Machine-learning estimates, not calculations

4H-SiC, V_Si–Sn_C center; estimated HSE06 (remark: shallow levels aren't counted); E(-/2-) - E_VBM: 2.42 eV
corundum (Al2O3), Li_Al–Ag_Al center; ML-HSE06 (remark: shallow levels aren't counted); E(+/0) - E_VBM: 0.65 eV
monoclinic ZrO2, Y_Zr–Sn_Zr center; ML-HSE06 (remark: shallow levels aren't counted); E(+/0) - E_VBM: 0.36 eV
polar orthorhombic HfO2 in Pca2_1, Li_i–F_O center; ML-predicted HSE06 (remark: shallow levels aren't counted); E(2+/0) - E_VBM: 5.13 eV
ZnO, pair made of a vanadium interstitial and a hydrogen interstitial; ML-predicted HSE06 (remark: shallow levels aren't counted); E(3+/2+) - E_VBM: 1.35 eV
α-quartz SiO2 in P3221, Y on Si's site next to a vacancy of O; ML-HSE06 (remark: shallow levels aren't counted); E(2+/+) - E_VBM: 0.04 eV
AlN, Sr_Al–Sc_Al center; ML-estimated HSE06 (remark: shallow levels aren't counted); E(2+/+) - E_VBM: 0.01 eV
monoclinic Ga2O3, Na_i–Mn_i center; ML-HSE06 (remark: shallow levels aren't counted); E(3+/2+) - E_VBM: 2.26 eV
Si, Na_i–F_i center; ML-HSE06 (remark: shallow levels aren't counted); E(2+/0) - E_VBM: 0.32 eV
ZrSiO4 in I4_1/amd, Y_Zr–Sc_Zr center; ML-predicted HSE06 (remark: shallow levels aren't counted); E(+/0) - E_VBM: 0.18 eV
GaN, Ni_i–Mn_Ga center; ML-estimated HSE06 (remark: shallow levels aren't counted); E(2+/+) - E_VBM: 0.52 eV
zircon-type HfSiO4, Si_Hf–S_O center; estimated HSE06 (remark: shallow levels aren't counted); E(4+/2+) - E_VBM: 1.15 eV
α-quartz GeO2 in P3121, S on O's site next to interstitial Cl; ML-estimated HSE06 (remark: shallow levels aren't counted); acceptor ionization energy (0/-): 3.67 eV
rutile TiO2, Li_i–Fe_Ti center; estimated HSE06 (remark: shallow levels aren't counted); E(3+/2+) - E_VBM: 0.21 eV
zincblende SiGe, Sn_Ge–Co_Si center, ordered alloy structure; ML-estimated HSE06 (remark: shallow levels aren't counted); E(+/0) - E_VBM: 0.07 eV
A-type La2O3, C_i–Ta_La center; ML-predicted HSE06 (remark: shallow levels aren't counted); E(6+/4+) - E_VBM: 2.48 eV
HfZrO4 in Pc, Ga on Hf's site next to Sc on Hf's site, an ordered alloy; estimated HSE06 (remark: shallow levels aren't counted); E(+/0) - E_VBM: 0.61 eV
rutile SnO2, N_i–I_O center; ML-predicted HSE06 (remark: shallow levels aren't counted); E(4+/3+) - E_VBM: 0.45 eV
cubic Y2O3 in Ia-3, pair made of a vanadium interstitial and a nitrogen interstitial; ML-predicted HSE06 (remark: shallow levels aren't counted); acceptor ionization energy (0/-): 4.04 eV
Ge, Li_i–Li_i center; surrogate HSE06 (remark: shallow levels aren't counted); E(2+/0) - E_VBM: 0.63 eV
zinc-blende GaSb in F-43m, Ga on Sb's site next to Na on Ga's site; ML-estimated HSE06 (remark: shallow levels aren't counted); acceptor ionization energy (0/-): 0.23 eV
bixbyite In2O3 in Ia-3, Ca_In–Be_In center; surrogate HSE06 (remark: shallow levels aren't counted); E(-/2-) - E_VBM: 1.78 eV